None of the values below was calculated or measured; each is a machine-learned estimate of what the named method would yield. Some random noise has been added.

[ML-HSE06] The binding energy (positive if they attract) (between neutral defects) for a Sᵢ-Agᵢ pair in wurtzite gallium nitride is 2.2 eV.
The short answer is that the ML-HSE06 pair binding energy for neutral defects (energy cost of separating the pair) for Au on Ge's site next to interstitial Cr in diamond-cubic Ge (Fd-3m) is 1.4 eV.
Modelling the Lu5Si3/Ge(001) heterointerface hosting Cu at an interstitial site (remark: an idealized interface) with ML-r2SCAN, one finds that the bulk-to-interface transfer energy (dopant energy at the best interface site minus that in the semiconductor) is -1.6 eV.
The ML-HSE06 functional places the total binding energy for a monovacancy with one Ga and three Bi substituted in its first shell in Ge (remark: all defects neutral) at 5.6 eV.
Checked the ML-HSE06 binding energy (positive if they attract) (between neutral defects) for a W interstitial neighboring a Co interstitial in Si and got about 1.4 eV.
For the Pd(111)/MoB2(10-14) interface after the addition of 8.6 atoms/nm² of O (remark: this method has passed no lab check, and failed one on pairs that react), the relaxed work of adhesion at the ML-r2SCAN+rVV10 level of theory is about 1.3 J/m2.
Method: ML-HSE06; property: binding energy of the added interstitial; structure: diamond cubic silicon containing interstitial Cr attached to a single Al4V defect (remark: all defects neutral); value: about 1.9 eV.
The ML-r2SCAN value of the impurity-modified work of separation for V-terminated V2AlC(0001) covered first with 9.6 atoms/nm² of C and then with Pb(111) (remark: not checked against measurements) is 1.15 J/m2.
Within ML-HSE06, the complex binding energy (neutral defects, > 0 is attractive) for N on Te's site next to Ni on Cd's site in zinc-blende CdTe (F-43m) comes to about 0.7 eV.
We report the ML-HSE06 binding energy of the complex (neutral defects, positive if bound) for the Zn-Ba pair (Zn(i)–Ba(Si)) in diamond cubic silicon (Fd-3m, No. 227) as 3.0 eV.
For an interface holding Cl at 1/3 monolayer coverage between Fe(110) and La-terminated La2SiO5(010) (remark: not checked against measurements), ML-r2SCAN gives the relaxed film-substrate work of separation as 0.6 J/m2.
